Estimates, from a fitted model

For each compound: ML-estimated thermal conductivity [W m⁻¹ K⁻¹]; ML-estimated melting point [K]
SbCO3 | 2.22, 700
Ti2Nd2S2O5 | 2.90, 1900
BeF0.6Cl1.4 | 3.18, 580
V3Rb11Se13 | 0.77, 1000
Cd0.73Co0.27Te | 1.52, 1100
Pnma Ba0.16Sr0.84SnO3 | 3.21, 2100
ZnSiP1.64As0.36 | 11.6, 1600
Pnma HfMgS3 | 1.88, 1600
Tm6Ge8O25 | 4.58, 1800
CrAl2Sb2P2 | 4.85, 1200
AlGd0.86Te0.14 | 8.2, 1700
Na3PO4 | 2.47, 1400
CoGeN2 | 26.4, 1600
Ga2Se5 | 1.19, 940
Cm GdSr4B3O10 | 1.54, 1800
Ia-3d Ru5Yb3O12 | 5.3, 1800